Estimates, from a fitted model

compound | ML-estimated band gap energy [eV]
Co<sub>0.92</sub>Rh<sub>0.08</sub>PS, 0.50
Rb2NaNbSe4, 2.42
BaO7PSi2, 7.60
V2GaBiO8, 2.36
Ga<sub>0.92</sub>In<sub>0.08</sub>Nb<sub>4</sub>S<sub>8</sub>, 0.12
AgSbS<sub>2</sub>O<sub>8</sub> (P-1, No. 2), 3.76
ZnMg0.1Mn0.9O3 (R-3), 1.94
Ta2SI2O11, 3.48
Rb4NbSi2P5Se13, 1.77
SrAl<sub>0.2</sub>Ga<sub>1.8</sub>S<sub>4</sub> (Cccm, No. 66), 3.98
InRbCa<sub>2</sub>B<sub>4</sub>O<sub>10</sub>, 4.48
Mo<sub>2</sub>Al<sub>7</sub>KO<sub>17</sub>, 3.52
Sc<sub>2</sub>La<sub>3</sub>Sr<sub>4</sub>Rb<sub>3</sub>Te<sub>13</sub>, 1.72
CuGa<sub>2</sub>O<sub>4</sub>, 2.66
Nb<sub>0.2</sub>Ta<sub>1.8</sub>FeO<sub>6</sub>, 2.14
Cs0.75Rb0.25Tl0.84Cl3, 2.67
PrLiSiS<sub>4</sub>, 3.46
AlBi0.01Sb0.99I6, 2.16
In2Bi(PO4)3, 3.82
Na<sub>0.89</sub>Li<sub>0.11</sub>F, 10.91
Eu<sub>2</sub>SbCrTe<sub>5</sub>, 0.35
CsSiNO (I4/mcm, No. 140), 4.88
Sr<sub>9</sub>Ge<sub>3</sub>N<sub>2</sub>, 0.57
Al0.81Sn0.19O2, 5.82